Neural-network predictions for known or invented materials.

| crystal | space group | case | method | remark | result |
|---|---|---|---|---|---|
| C20H18FeO | P2_1 | - | ML-r²SCAN | without LO-TO splitting | highest Γ-point phonon frequency 3247 cm⁻¹ |
| Cu7BeGe | C2/c | (210) surface | an ML model of the study of adsorption in HSE06 (starting from r2SCAN's structures) | - | Ead of H using HSE06 -0.3 eV |
| Nd3CuSnSb7 | P4_2/mnm | - | ML-r²SCAN | without LO-TO splitting | highest Γ-point phonon frequency 192 cm⁻¹ |
| MgSiP2 | I-42d | - | ML-r²SCAN | - | average linear thermal expansion coefficient at room temperature 4 10⁻⁶/K |
| LiCaGaAsS | R-3m | - | ML-r²SCAN | - | average lattice thermal conductivity κL at room temperature without isotope scattering (Boltzmann transport equation, r2SCAN) 5 W/m-K |
| YPt2 on a GaN (000-1) substrate | - | - | ML-r²SCAN | - | interface energy 1.0 J/m^2 |
| B7Ag8GaO16 | Cm | - | ML-B3LYP | - | high-frequency dielectric constant ε∞ 3.5 |
| Sc2NiO | P4/mmm | - | ML-r²SCAN | - | estimated electronic band gap 0.0 eV |
| AlO(NO3) | P2/c | - | ML-r²SCAN | without LO-TO splitting | highest Γ-point phonon frequency 1684 cm⁻¹ |
| CaPb3Te4 | Cmmm | Ca diffusion via vacancies, path: the easiest | ML-HSE06 on a learned potential's paths | - | activation energy for migration 1.6 eV |
| Ti3Pt7Au4 | Cmmm | (021) surface | ML-r²SCAN | - | E_vac − EF 5.0 eV |
| Y7Sn | Fm-3m | (100) surface | an ML model of the study of adsorption in HSE06+D4 (starting from r2SCAN+rVV10's structures) | - | HSE06-D4 Ead of H -1.2 eV |
| Sc7In3Cu2Pd7 | R3m | - | ML-GGA-PBEsol | - | incompressibility 118 GPa |
| film of K2PtCl6 (110) [Fm-3m] on Si (100) [Fd-3m] | - | - | ML-r2SCAN+rVV10 with HSE06 band edges | - | VBM of K2PtCl6 relative to Si -1.7 eV |
| La6Pt4Bi | Cmcm | - | ML-r²SCAN | - | intraband plasma frequency 2.2 eV |
| Pt4BBi | C2/c | - | ML-r²SCAN | - | intraband plasma frequency 3.8 eV |
| ZrNi on an InAs (110) substrate | - | - | ML-r2SCAN with HSE06 band edges | this method failed a lab check | barrier height ΦBn -0.5 eV |
| Ca2NiPt3F18 | P1 | - | ML-r2SCAN and HSE06 | - | static dielectric constant ε0 4.6 |
| Hf3Pb2C3O16 | P2 | - | ML-r²SCAN | - | static dielectric constant ε0 17 |
| MgMnSiO5 | P-1 | - | ML-HSE | - | high-frequency dielectric constant ε∞ 4.3 |
| Sr8Ca8Y7Ru8AsO48 | P1 | neutral O vacancy, O-rich | ML-r²SCAN | - | formation energy E_f 1.3 eV |
| melt-quenched amorphous Bi0.65B0.21Ga0.14O1.5 | - | - | ML-r2SCAN+rVV10 | a learned potential made the glass | elastic modulus 47 GPa |
| film of InN (0001)A [P6_3mc] on SiO2 (101) [I-42d], lattice match 2 | - | - | ML-r2SCAN+rVV10 with HSE06 band edges | - | VBM of InN relative to SiO2 2.8 eV |
| C20H19N | P-1 | T = 300 K | ML-r2SCAN+rVV10 | - | isotopically pure lattice thermal conductivity 1.7 W/m-K |
| Hf3TiRu4 | Pmmm | - | ML-r²SCAN | - | bulk resistivity at room temperature 5 micro-ohm cm |
| Ca3Cu3(PO4)4 | Pmmm | - | ML-r²SCAN | - | electron band mass 8 m₀ |
| Be3CuF8 | P4_2/nmc | - | ML-r²SCAN | - | estimated electronic band gap 1.5 eV |
| melt-quenched amorphous Si0.79Ti0.11Sr0.1OxNy (N/(N+O) = 0.09) | - | - | ML-r²SCAN | a learned potential made the glass | energy of formation -2.8 eV/atom |
| Ti6Pd7Al16 | Fm-3m | neutral Pd-site vacancy, Pd-rich conditions | ML-r²SCAN | - | formation energy E_f 2.5 eV |
| melt-quenched amorphous B2O3-GeO2-Al2O3 (30.5 mol% GeO2 and 9.3 mol% Al2O3, balance B2O3) | - | - | ML-r2SCAN with HSE06's shift | a learned potential made the glass; this method failed a lab check | estimated Tauc bandgap Eg 6.2 eV |
| RhZn3 | I-4 | (102) surface | ML-RPBE | - | RPBE adsorption energy of H -0.2 eV |
| interface between Sr3Si and Al2O3 | - | - | ML-r²SCAN | a learned potential made the glass | work of adhesion Wad for rigid separation 2.5 J/m^2 |